Estimates, from a fitted model

For each compound: ML-estimated enthalpy of formation [eV per atom]; ML-estimated modulus of compression [GPa]; ML-estimated room-temperature thermal conductivity [W/(m K)]
Na4I2O9 -1.17, 47.6, 2.2
Co7B3 -0.23, 251, 23
P3Pd2 -0.43, 119, 13
IrSiO4 -1.88, 234, 17
Nd5Ga3 -0.56, 52, 2.5
hexagonal Ga0.999Sr0.001P (space group No. 186) -0.54, 87, 66
Cs3GaN2 -0.26, 24.2, 1.1
MnPt2 -0.41, 202, 51